Surrogate-model predictions

surrogate r²SCAN+rVV10 run on tetragonal Nb5Ge3(101)/tetragonal Nb5Si3(101) junction finished: work of separation (WoS) = 5.36 J/m2
surrogate r²SCAN+rVV10 run on Fdd2 Y3Ge5(001) on P-62m TaN(11-20) finished: work of separation (WoS) = 1.7 J/m2
surrogate r²SCAN+rVV10 run on tetragonal HfO2(100)/tetragonal ZrGeO4(112) junction finished: work of separation (WoS) = 1.3 J/m2
surrogate r²SCAN+rVV10 run on monoclinic LaVO4(001)/tetragonal CaWO4(112) junction finished: work of separation (WoS) = 1.07 J/m2
surrogate r²SCAN+rVV10 run on tetragonal In(001)/rhombohedral CsICl2(12-32) junction (remark: this method failed a lab check: work of separation) finished: work of separation (WoS) = 0.71 J/m2
surrogate r²SCAN+rVV10 run on cubic PtSn2(111)/hexagonal Si3N4(0001) junction (remark: this method failed a lab check: work of separation) finished: work of separation (WoS) = 1.94 J/m2
surrogate r²SCAN+rVV10 run on rhombohedral PtCoO2(0001)/trigonal CaI2(0001) junction (remark: this method failed a lab check: work of separation) finished: work of separation (WoS) = 1.16 J/m2
surrogate r²SCAN+rVV10 run on rhombohedral RbHoS2(11-20)/orthorhombic PbCl2(001) junction finished: work of separation (WoS) = 0.5 J/m2
surrogate r²SCAN+rVV10 run on cubic NdZn(111)/cubic LiGa(111) junction finished: work of separation (WoS) = 1.6 J/m2
surrogate r²SCAN+rVV10 run on cubic Bi2Ir2O7(100)/hexagonal AlN(11-20) junction (remark: this method failed a lab check: work of separation) finished: work of separation (WoS) = 2.06 J/m2
surrogate r²SCAN+rVV10 run on hexagonal La10Si8O3(10-10)/hexagonal Cr2AlC(0001) junction finished: work of separation (WoS) = 3.1 J/m2
surrogate r²SCAN+rVV10 run on P4/mbm Hf3Si2(100) on P6/mmm AlB2(0001) finished: work of separation (WoS) = 3.79 J/m2